ML-r2SCAN with hybrid band edges gives a-GaYO$_3$ on GaN (remark: a learned potential made the glass; this method failed a lab check) an electron barrier of 0.98 eV. an ML model of a dielectric-dependent hybrid + spin-orbit coupling gives the interface of SrSn$_x$Ti$_{1-x}$O$_3$ (x = 0.25) with KTaO$_3$, pseudomorphic on PrScO$_3$(001) (remark: this method failed a lab check) an electron barrier from the first layer into the second of -0.10 eV.